Note: every value here is a machine-learned estimate of the named method's result; none was calculated or measured. Some random noise has been added.

[estimated HSE06] The defect-pair binding energy for CeO2 (Fm-3m) containing substitutional Y on the Ce site and the V_Ce defect as nearest neighbours (remark: all defects neutral) is about -0.73 eV.
In the estimated HSE06 description of monolayer WSe2 with an added O atom on top of the layer sitting right next to an adsorbed Mn atom, the neutral binding energy (referenced to the two isolated neutral defects, positive if pairing is favoured) is 3.1 eV.
For the Be_Mo substitutional defect next to substitutional Cl on the S site in monolayer MoS2, the estimated HSE06 neutral-pair binding energy is 2.54 eV.
Based on estimated HSE06, the binding energy (energy released when two neutral defects form a neutral pair) for a single Ba atom replacing Zn directly beside one F atom in place of a host S atom in ZnS is estimated at 1.8 eV.
Q: What is the estimated HSE06 neutral-pair binding energy (positive when the pair is more stable than its separate neutral parts) for Sb at a site normally held by Zn with a vacant Te site as its nearest neighbour in zinc-blende ZnTe? A: about 2.0 eV.
Next is interstitial C as a nearest neighbour of an interstitial Hf atom in θ-Al2O3, where estimated HSE06 puts the binding energy (neutral pair relative to its separate neutral parts, positive if bound) at 5.1 eV.
Estimated HSE06 predicts the neutral binding energy (referenced to the two isolated neutral defects, positive if pairing is favoured) for the 1NN complex of Cr at a site normally held by B with the V_As defect in zinc-blende BAs to be about 2.52 eV.
For the pair binding energy (neutral charge states, negative if unbound) of one Se atom in place of a host F atom paired with the Cl_F substitutional defect at nearest-neighbour distance in fluorite CaF2, estimated HSE06 yields 0.0 eV.
For a single Bi atom replacing O and one P atom in place of a host Al atom in adjacent positions in the rhombohedral LaAlO3 lattice, we find the estimated HSE06 association energy (energy released on pairing, with all species neutral) to be about 4.0 eV.
Estimated HSE06 | Bi at a site normally held by N directly beside a single Pd atom replacing B in cubic BN | defect binding energy (pair and separate parts all uncharged, positive means bound) | 2.4 eV
Question: For a defect pair in monolayer WS2 with Hf substituting for W next to H occupying one S site, what is the binding energy (drop in energy from two distant neutral defects to one neutral pair) in estimated HSE06? Answer: 1.10 eV.
